# Surrogate-model predictions for materials that may not exist

According to ML-r2SCAN+rVV10, the AgCuFeSnTe4(123) surface (space group I-4, no. 82) has a surface energy σ of 0.4 J/m^2.

According to ML-r2SCAN, the MgAu5Al(111) surface (space group P4/mmm, no. 123) has a surface energy σ of 0.9 J/m^2.

According to ML-r2SCAN, the Li2Sb(100) surface (space group Fm-3m, no. 225) has a surface energy σ of 0.5 J/m^2.

At the ML-r2SCAN level, the Ba2Ag2In(20-1) surface (space group C2/m, no. 12) shows a surface energy σ of 0.4 J/m^2.